Machine-learning estimates, not calculations

Compound & System & Theory & Result \\
\hline
theta-Al2O3 & Sn_Al-N_i pair & ML-HSE06 & binding energy (positive if they attract) (Fermi level at mid-gap) 1.03 eV \\
bixbyite Y2O3 & Ge atom at an interstitial site [-2] & ML-estimated r2SCAN & energy barrier for diffusion (excluding formation) 1.3 eV \\